* BaBe₃O₅Zn (space group Pm): ML-r²SCAN elastic constant C44 64.5 GPa
* Ir₂Sb₂Sr (space group I4/mmm): ML-r²SCAN largest principal value of ωp 4.44 eV
* C₂PdTi₂ (space group R3̄m): ML-r²SCAN cohesive energy 6.40 eV atom⁻¹
* Li4H10IrPd4Rh (space group Cm): ML-r²SCAN+rVV10 density of states at the Fermi level 0.202 per eV per atom